These calculated values have been blurred a little, so none is exact.

[approximate DFT (r2SCAN)] The metastable transition level above valence band (-1/-2) for Hf-site Sc adjacent to Hf-site Sc in ferroelectric orthorhombic HfO2 is about 0.1 eV.
For reference, the approximate DFT (r2SCAN) metastable transition level above valence band (-1/-2) for Hf-site Mg adjacent to interstitial F in monoclinic HfO2 (P21/c, #14) (remark: Mg_Hf–F_i(-1) can rearrange into a lower defect; Mg_Hf–F_i can rearrange into a lower defect) is 1.23 eV.
Approximate DFT (r2SCAN) | Hf on Si's site next to a vacancy of N in beta-Si3N4 (P63/m) | metastable transition level above valence band (+2/+1) | -0.1 eV
According to approximate DFT (r2SCAN), the metastable transition level above valence band (0/-1) for Al-site Ga in α-Al2O3 (R-3c, #167) equals 7.44 eV.
[approximate hybrid DFT (HSE06)] The metastable transition level above valence band (+7/+6) for O-site C adjacent to In-site Si in bixbyite In2O3 (remark: the host may rearrange around C_O–Si_In(+7); C_O–Si_In(+7) may not be converged) is about 1.49 eV.
Turning to Ge on La's site next to N on O's site in hexagonal La2O3 (P-3m1), the approximate hybrid DFT (HSE06) metastable transition level above valence band (0/-1) amounts to 4.10 eV.
We consider La-site Ge adjacent to La-site Ge in hexagonal La2O3 (P-3m1, #164), for which the approximate hybrid DFT (HSE06) metastable transition level above valence band (+1/0) is about 2.7 eV.
[approximate DFT (r2SCAN)] The metastable transition level above valence band (-3/-4) for O-site C adjacent to O-site C in α-Al2O3 (remark: C_O–C_O(-4) may not be converged; a level of C_O–C_O may be missing) is about 5.36 eV.
According to approximate DFT (r2SCAN), the metastable transition level above valence band (+1/0) for Al-site Mg adjacent to an Al vacancy in rhombohedral AlLaO3 (remark: the host may rearrange around Mg_Al–v_Al(0)) equals -0.8 eV.
Turning to Ga-site In adjacent to interstitial Ga in hexagonal GaN, the approximate hybrid DFT (HSE06) metastable transition level above valence band (+2/+1) amounts to about 2.14 eV.
Density functional theory with approximate PBE0 puts the metastable transition level above valence band (+2/+1) for Y-site Al adjacent to interstitial O in cubic Y2O3 (Ia-3, #206) at 1.11 eV.
Note that the approximate DFT (r2SCAN) metastable transition level above valence band (+3/+2) for Zn-site Al adjacent to O-site N in ZnGaInO4 (P2/m, #10, modeled as an ordered alloy) is -0.92 eV.
When O-site N adjacent to an O vacancy in cubic Sc2O3 (remark: N_O–v_O(+6) may not be converged) is treated with approximate DFT (r2SCAN), the metastable transition level above valence band (+6/+5) is 0.5 eV.
Checked the approximate hybrid DFT (HSE06) metastable transition level above valence band (-3/-4) for Hf-site Sr adjacent to Hf-site Sr in monoclinic HfO2 and got about 1.7 eV.
Going by approximate hybrid DFT (HSE06), the metastable transition level above valence band (+1/0) for O-site F adjacent to La-site Ge in hexagonal La2O3 should be 3.11 eV.
The approximate hybrid DFT (HSE06) functional places the metastable transition level above valence band (+1/0) for a vacancy of F next to interstitial H in CaF2 (Fm-3m) (remark: the atom fills the vacancy) at 4.0 eV.
Note that the approximate hybrid DFT (HSE06) metastable transition level above valence band (+4/+3) for O-site N adjacent to an O vacancy in ZnGaInO4 (P2/m, #10, modeled as an ordered alloy) (remark: the host may rearrange around N_O–v_O(+4); N_O–v_O(+4) may not be converged) is 1.18 eV.
When Y on Ge's site next to a vacancy of O in α-quartz GeO2 (P3121) (remark: the host may rearrange around Y_Ge–v_O(-1)) is treated with approximate hybrid DFT (HSE06), the metastable transition level above valence band (0/-1) is about 3.59 eV.
